Predictions of a model fitted to DFT for possibly hypothetical materials.

Mg8Pt15FeIn8 (F-43m), (110) facet / ML-RPBE / RPBE ΔE_ads(*N) 0.5 eV
strontium disilicide (SrSi2) (Pnma) / ML-r²SCAN (remark: without LO-TO splitting) / top zone-centre optical mode 485 cm-1
Co54Si20B20Ca6 glass / ML-r²SCAN (remark: a learned potential made the glass; the modulus is about 15% above a fully relaxed glass's) / modulus of elasticity in tension 167 GPa
Ta3W2Cr (Cmmm) / ML-r²SCAN / bulk modulus 226 GPa